Surrogate-model predictions (not calculations):

Q: What does ML-DFT-HSE06 give for substitutional magnesium on the gallium site (MgGa) in CuGaTeSe (Cc) (remark: further charges may be stable)?
A: The (-/0) charge transition level above the VBM is 0.0 eV.

Task: estimate the ML-r2SCAN+rVV10 result for amorphous Ge47Si17As12P24 (remark: a learned potential made the glass).
Answer: Young modulus 75 GPa

Q: What does ML-DFT-HSE06 give for KBrF2 (R-3m)?
A: The high-frequency dielectric constant ε_∞ is 2.2.

Q: What does an ML model of a learned potential give for amorphous Ga21S56Se23?
A: The density is 3.1 g/cm^3.

Q: What does ML-HSE06+SOC give for the InAlSb (6.25% In)–In0.4375Al0.5625As0.1875Sb0.8125 heterointerface, coherently strained to (001)-oriented AlP0.25Sb0.75 (remark: this method failed a lab check)?
A: The hole barrier from the first layer into the second layer is -0.1 eV.

Task: estimate the ML-r2SCAN+rVV10 result for CaIn2MgBi2 (Pmc21).
Answer: free-carrier plasma frequency 2.5 eV

Q: What does ML-DFT-r2SCAN give for NaNi2Pd2F11 (C2/c)?
A: The effective mass of a hole (m*_h) is 7 m_e.

Task: estimate the ML-r2SCAN+rVV10 result for Al7V2GaSe8S4 (P-1).
Answer: formation energy per atom -1.0 eV per atom

Q: What does ML-r2SCAN+rVV10 give for a RuP2(101)/ScPt3(100) junction (remark: this method failed a lab check)?
A: The interfacial work of separation is 4.0 J/m².

Q: What does ML-DFT-r2SCAN give for Zr2MoC2 (P4/mbm)?
A: The free-carrier plasma frequency is 3.4 eV.

Task: estimate the ML-r2SCAN+rVV10 result for amorphous Si0.54B0.46O0.777N0.662 (remark: a learned potential made the glass).
Answer: Young modulus 104 GPa

Q: What does ML-DFT-r2SCAN give for amorphous Te0.52Al0.43Sr0.05O1.394N0.227 (remark: a learned potential made the glass)?
A: The per-atom formation energy is -2.0 eV per atom.